Formula & Symmetry & System & Functional & Surface energy per unit area [J/m^2] \\
\hline
Y$_3$AuSi$_3$ & C2/m, No. 12 & (11$\bar{2}$) surface & ML-r2SCAN & 1.23 \\